Estimates for ideal, clean interfaces

Compound  Theory  Remark  Work of separation [J/m²]
film of delafossite PtCoO₂(0001) on fcc Ni(110)  ML-estimated r2SCAN+rVV10  -  5.56
film of orthorhombic CaTi₂O₄(021) on cubic AuZn(110)  ML-estimated r2SCAN+rVV10  -  2.53
film of trigonal HfTe₂(0001) on hexagonal MoSe₂(0001)  ML-estimated r2SCAN+rVV10  this method failed a lab check: work of separation  0.3
film of hexagonal VP(101̄0) on orthorhombic V₃B₄(001)  ML-estimated r2SCAN+rVV10  -  3.77
film of bcc Cr(100) on orthorhombic Sr₂Nb₂O₇(010)  ML-estimated r2SCAN+rVV10  this method failed a lab check: work of separation  1.49
film of rutile RuO₂(101) on tetragonal W₅Si₃(110)  ML-estimated r2SCAN+rVV10  -  3.68
film of bcc Na(111) on tetragonal Ba₂SnO₄(001)  ML-estimated r2SCAN+rVV10  this method failed a lab check: work of separation  0.6
film of monoclinic Nb₂Se(100) on cubic Mo₃Ge(111)  ML-estimated r2SCAN+rVV10  -  2.82
I4/mcm RbN3(112) on Pbca PdSe2(001)  ML-estimated r2SCAN+rVV10  -  0.31
film of bcc Mo(111) on hexagonal Sr(0001)  ML-estimated r2SCAN+rVV10  -  2.35
I41/amd MoB(001) on P42/mnm CrO2(101)  ML-estimated r2SCAN+rVV10  -  2.66
film of cubic RuAl(100) on hexagonal Ho(101̄0)  ML-estimated r2SCAN+rVV10  -  4.81
film of Heusler Co₂MnSn(100) on tetragonal MnIr(110)  ML-estimated r2SCAN+rVV10  -  4.3
film of cubic ScNiBi(100) on monoclinic Li₃TaO₄(001)  ML-estimated r2SCAN+rVV10  -  1.16
quartz-type GeO₂(0001) covered by AgMg(110)  ML-estimated r2SCAN+rVV10  this method failed a lab check: a work of adhesion's change between two substrates  0.58
film of orthorhombic NiSi(001) on tetragonal RuIn₃(001)  ML-estimated r2SCAN+rVV10  this method failed a lab check: work of separation  2.42